At the ML-HSE06 level, LiBaPuS3 (Cmcm, #63) shows an estimated band gap of 1.94 eV.
According to ML-HSE06, LuYAl2O6 (P21/m, #11) has an estimated band gap of 7.40 eV.
According to ML-HSE06, Li12Ca2Ta4SiAg2Te17 (P21, #4) has an estimated band gap of 1.31 eV.
At the ML-HSE06 level, CdZn2Te3 (Cc, #9) shows an estimated band gap of 2.01 eV.
According to ML-HSE06, Rb2LiGaBi2 (Ibam, #72) has an estimated band gap of 0.67 eV.
According to ML-HSE06, SrSm2Ti3O10 (Cmcm) (remark: 4f levels left out) has an estimated band gap of 3.69 eV.
At the ML-HSE06 level, LuBi2O4Cl (P4/mmm, #123) shows an estimated band gap of 2.44 eV.
At the ML-PBE0 level, Be4O(O2)3 (P4mm, #99) shows an estimated band gap of 6.23 eV.